# Values estimated by a neural network for possibly hypothetical materials (not first-principles results)

When I41md NbP(001) on Cmc21 SrBi2Ta2O9(100) is calculated with ML-r²SCAN+rVV10 (remark: this method failed a lab check), the work of separation is 3.51 J/m². We ran ML-r²SCAN+rVV10 on Pm-3m NbRh3(110) on I-42d MgGeAs2(001) (remark: this method failed a lab check) and found that its work of separation is 3.48 J/m². When a Dy2O3(110) [Ia-3]/ZnS(100) [F-43m] junction, coincidence cell 2 is calculated with ML-r²SCAN+rVV10 (remark: this method failed a lab check), the work of separation is 1.34 J/m². We ran ML-r²SCAN+rVV10 on a HfTe2(0001) [P-3m1]/ThSiO4(110) [I4_1/amd] junction, coincidence cell 2 (remark: this method failed a lab check) and found that its work of separation is 0.30 J/m². When P63/mmc Zr(0001) on P42/nmc ZrO2(100) is calculated with ML-r²SCAN+rVV10 (remark: this method failed a lab check), the work of separation is 2.25 J/m². We ran ML-r²SCAN+rVV10 on an InN(11-20) [P6_3mc]/RuGe(100) [P2_13] junction (remark: this method failed a lab check) and found that its work of separation is 2.45 J/m². We ran ML-r²SCAN+rVV10 on a ZnSe(110) [F-43m]/CaZrO3(010) [Pnma] junction (remark: this method failed a lab check) and found that its work of separation is 0.82 J/m². We ran ML-r²SCAN+rVV10 on a HfZrO4(001) [P-1] [baddeleyite (001)]/ScNbO4(010) [P2/c] junction, coincidence cell 2 (remark: this method failed a lab check) and found that its work of separation is 2.57 J/m².